Calculated results with some random noise added

| Formula | Space group | System | Method | Remark | Result |
|---|---|---|---|---|---|
| monoclinic ZrO2 | - | (F_O + V_O) complex | approximate HSE | - | binding energy of the complex for neutral pair from neutral constituents (positive = bound) 0.1 eV |
| monoclinic HfO2 | P21/c | La on Hf's site next to interstitial F | approximate HSE | F_i can rearrange into a lower defect | binding energy of the complex for EF at the CBM (positive = bound) 0.96 eV |
| theta-Al2O3 | C2/m | Ga on Al's site next to Hf on Al's site | approximate HSE | - | binding energy of the complex for EF at midgap (positive = bound) 0.01 eV |
| diamond cubic Si | Fd-3m | B on Si's site next to interstitial O | approximate HSE | - | binding energy of the complex for B_Si′ + O_i^{×} → (B_Si-O_i)′ (positive = bound) 0.06 eV |
| 4H-SiC | P63mc | (Mg_Si + Si_C) complex | approximate HSE | - | binding energy of the complex for Mg_Si′ + Si_C^{×} → (Mg_Si-Si_C)′ (positive = bound) 0.62 eV |
| zinc-blende GaAs | F-43m | B on Ga's site next to Se on As's site | approximate HSE | - | binding energy of the complex for EF at the VBM (positive = bound) -0.09 eV |
| GaN | - | (Ca_Ga + Mg_Ga) complex | approximate HSE | - | binding energy of the complex for Ca_Ga^{×} + Mg_Ga^{×} → (Ca_Ga-Mg_Ga)^{×} (positive = bound) 0.47 eV |
| bixbyite In2O3 | Ia-3 | Si on In's site next to Sn on In's site | approximate HSE | - | binding energy of the complex for Si_In^{•} + Sn_In^{•} → (Si_In-Sn_In)^{••} (positive = bound) -0.01 eV |
| AlN | - | (O_N + V_Al) complex | approximate HSE | v_Al can rearrange into a lower defect | binding energy of the complex for EF at the CBM (positive = bound) 2.5 eV |
| HfZrO4 | Pc | F on O's site next to Y on Zr's site, an ordered alloy | approximate HSE | - | binding energy of the complex for F_O^{•} + Y_Zr^{×} → (F_O-Y_Zr)^{•} (positive = bound) 0.27 eV |
| alpha-quartz SiO2 | - | (V_O + V_O) complex | approximate HSE | - | binding energy of the complex for V_O′ + V_O^{×} → (V_O-V_O)′ (positive = bound) 1.28 eV |